The following values are all machine-learning estimates of the named functional's results, rather than calculations or measurements. Some random noise has been added.

Checked the ML-estimated DFT (r2SCAN) dopant segregation energy (positive if the dopant prefers the semiconductor interior to every interface site) for the Li_i defect where RhGa (relaxed from COD 1540930) meets Si(100) (remark: an idealized interface) and got -0.6 eV.
[ML-estimated DFT (r2SCAN)] The dopant segregation energy (positive if the dopant prefers the semiconductor interior to every interface site) for interstitial scandium at the plane of contact between Cu and Si(111) (remark: an idealized interface) is about -0.57 eV.
Method: ML-estimated DFT (r2SCAN); property: dopant segregation energy; structure: a substitutional tellurium atom at the interface that Si(110) forms with TaB2 (remark: an idealized interface); value: about -2.58 eV.
When an extra carbon atom between lattice sites at the SiGe(110) face beneath a layer of TaB2 (AlB2 type) (remark: an idealized interface) is treated with ML-estimated DFT (r2SCAN), the segregation energy (dopant energy at the best interface site minus that inside the semiconductor) is -2.2 eV.
The ML-estimated DFT (r2SCAN) prediction for the segregation energy (dopant energy at the best interface site minus that inside the semiconductor) of substitutional bismuth at the plane of contact between Yb and SiGe(110) (remark: an idealized interface) is -1.8 eV.
Going by ML-estimated DFT (r2SCAN), the dopant segregation energy (positive if the dopant prefers the semiconductor interior to every interface site) for boron occupying one Si site at an interface site in the Nb3Ge/Si(111) stack (remark: an idealized interface) should be about -0.93 eV.
Our ML-estimated DFT (r2SCAN) estimate of the segregation energy for tin on the Si sublattice at the junction of BeAu (relaxed from COD 1510595) and Si(111) (remark: an idealized interface) is -0.6 eV.
Turning to Mn5Ge3 on SiGe(110) with a single ruthenium interstitial at the interface (remark: an idealized interface), the ML-estimated DFT (r2SCAN) segregation energy per dopant atom amounts to -3.05 eV.
With ML-estimated DFT (r2SCAN), the bulk-to-interface transfer energy (dopant energy at the best interface site minus that in the semiconductor) for a single antimony atom replacing Ge at the interface of Ge(110) with an overlayer of LaSi (FeB type) (remark: an idealized interface) is -1.12 eV.
[ML-estimated DFT (r2SCAN)] The interface segregation energy (lowest-energy interface site minus semiconductor bulk site) for an interstitial oxygen atom at the alpha-FeSi2 (tetragonal)/SiGe(100) interface (remark: an idealized interface) is -1.1 eV.
ML-estimated DFT (r2SCAN) predicts the segregation energy (dopant energy at the best interface site minus that inside the semiconductor) for arsenic on the Si sublattice at the interface of SiGe(100) with an overlayer of Pt3Si (remark: an idealized interface) to be -1.05 eV.
The ML-estimated DFT (r2SCAN) number for the interface segregation energy (lowest-energy interface site minus semiconductor bulk site) of a single scandium interstitial located at the Si(110)/PtGe2 boundary (remark: an idealized interface) is -3.6 eV.
The ML-estimated DFT (r2SCAN) data give the interface segregation energy for the O_i defect at the boundary between Si(110) and a film of Y (hcp) (remark: an idealized interface) as about -3.6 eV.
Note that the ML-estimated DFT (r2SCAN) segregation energy (minimum dopant energy over interface sites minus its energy within the semiconductor) for a single sulfur interstitial at the interface of Ge(111) with an overlayer of Mo3Si (remark: an idealized interface) is -2.2 eV.
